Surrogate-model predictions for materials that may not exist.

- Al2Ca3As4 (C2/c, #15), C at the As position: ML-HSE (remark: further charges may be stable) transition level above valence band (0/-1) 0.0 eV
- CaSr2BN3 (P4/mmm, #123), Li at the Sr position: ML-r2SCAN with HSE06 band edges (remark: further charges may be stable) transition level above valence band (0/-1) 0.1 eV
- Y4AlCuHg2S10 (P3m1), S on Hg's site: ML-HSE (remark: further charges may be stable) transition level above valence band (0/-1) 0.9 eV
- SrClF (P4/nmm, #129), O at the F position: ML-r2SCAN with HSE06 band edges (remark: further charges may be stable) transition level above valence band (0/-1) 2.6 eV
- AlAgOS (Cc, #9), vacant Ag site: ML-r2SCAN with HSE06 band edges (remark: further charges may be stable) transition level above valence band (0/-1) 0.6 eV
- TiBa6O8 (Fm-3m, #225), Ti interstitial: ML-r2SCAN with HSE06 band edges (remark: further charges may be stable) transition level above valence band (0/-1) 3.7 eV
- CdInAsS (R3m), Li on Cd's site: ML-DD-RSH-CAM (remark: further charges may be stable) transition level above valence band (0/-1) 0.0 eV
- TaLiF6 (R-3, #148), Ge at the Ta position: ML-r2SCAN with HSE06 band edges (remark: further charges may be stable) transition level above valence band (0/-1) 3.5 eV
- Nb2PS10 (P21212, #18), Se at the S position: ML-r2SCAN+rVV10 with HSE06 band edges (remark: further charges may be stable) transition level above valence band (0/-1) 2.2 eV
- FeP2 (Pbam, #55), vacant Fe site: ML-HSE (remark: further charges may be stable) transition level above valence band (0/-1) 1.0 eV
- ZnRb2O2 (Ibam, #72), La at the Zn position: ML-r2SCAN with HSE06 band edges (remark: further charges may be stable) transition level above valence band (0/-1) 3.6 eV
- wurtzite-stannite HgCu2SiSe4, As at the Se position: ML-r2SCAN with HSE06 band edges (remark: further charges may be stable) transition level above valence band (0/-1) 0.3 eV